At the ML-HSE level, the point defect Ti_{V} in monoclinic calcium pyrovanadate (C2/m) (remark: further charges may be stable) shows a (+1/0) charge transition level above the VBM of 1.13 eV.
At the ML-r2SCAN+D3 level, AsSbTe glass (atomic ratio As:Sb:Te = 35:23:42) (remark: a learned potential made the glass) shows a predicted Eg excluding tail states of 0.99 eV.
At the ML-r²SCAN level, tetragonal CoAg2GeS4 (P4/nbm) shows an enthalpy of formation of -0.31 eV atom⁻¹.
At the ML-r2SCAN+rVV10 level, Ba5RhI5 (C2/m) shows a plasma energy of 0.73 eV.
According to ML-r²SCAN, Nb2Ir2SnSi (Pm) has an ε(0) of 28.4.
According to ML-r²SCAN, SmY2Te3H3 (P3m1) has a shear modulus of 39.1 GPa.
At the ML-r2SCAN+rVV10 level, Tl (0001) deposited on HfSi2 (101) (remark: this method failed a lab check) shows a work of separation of 1.20 J m-2.
According to ML-r2SCAN+rVV10, Rh (111) deposited on ZrN (110) (remark: this method failed a lab check) has a work of separation of 4.12 J m-2.
At the ML-r2SCAN+rVV10 with HSE06 band edges level, SnO2 (100) on a GeS (001) substrate shows a valence-band edge of SnO2 above that of GeS of -3.03 eV.
At the ML-HSE06 + SOC level, the InGaSb (In content 18.75%)/InAs heterojunction, (110) orientation, at the in-plane lattice constant of AlSb (remark: this method failed a lab check) shows a valence-band edge of In0.1875Ga0.8125Sb above that of InAs of 0.59 eV.
According to ML-r²SCAN, triclinic Sm2LaPbSiP3S12 (P1) has a bulk elastic modulus of 42.4 GPa.
At the ML-HSE level, the (102) surface of Ca2OSe (I-42d) (from the bulk band edges) shows an ionisation energy of 4.94 eV.
At the ML-r2SCAN and r2SCAN+rVV10 level, triclinic CdHgS2 (P-1) shows an ε(0) of 12.1.
According to ML-r²SCAN, hexagonal SnZn2Ba2Si (P-6m2) has an enthalpy of formation of -0.53 eV atom⁻¹.
According to ML-r²SCAN, orthorhombic Ru3WSc2 (Cmmm) has an enthalpy of formation of -0.48 eV atom⁻¹.
According to ML-HSE, Si–Ta–La–O glass (18.2 at.% Si, 8 at.% Ta, 7 at.% La and 66.8 at.% O) (remark: a learned potential made the glass) has a predicted electronic band gap taking tail states into account of 5.34 eV.
According to ML-r2SCAN+rVV10, amorphous Hf54Co41Ti5 oxide (remark: a learned potential made the glass) has a modulus of elasticity of 131 GPa.
At the ML-r2SCAN+rVV10 with HSE06 band edges level, Fm-3m TiN(100) on I41/amd GdVO4(100) (remark: this method failed a lab check; 4f levels left out) shows an n-type SBH of 0.33 eV.
At the ML-r²SCAN level, amorphous Si65Ta25Y7Sr3 oxide (remark: a learned potential made the glass) shows a formation energy E_f of -2.99 eV atom⁻¹.
According to ML-r2SCAN+rVV10 with HSE06 band edges, V (110) deposited on Zr-terminated SrZrO3 (101) has an n-type SBH of 1.25 eV.
According to ML-GGA-PBEsol, the (10-1) surface of Sr2Ag2Au (C2/m) has a workfunction of 2.85 eV.
According to ML-r²SCAN, the orthorhombic Al3Ga2Zn3 (015) surface (Immm) has a workfunction of 4.20 eV.
At the ML-r²SCAN level, monoclinic MgCs2GeTe4 (Cc) shows a mean κ_lat at 300 K with no phonon–isotope scattering (r2SCAN phonon BTE) of 0.303 W/m·K.
At the ML-r2SCAN+rVV10 with HSE06 band edges level, RbLuSe2 (11-20) on a MgSe (100) substrate shows a valence-band edge of RbLuSe2 above that of MgSe of 0.24 eV.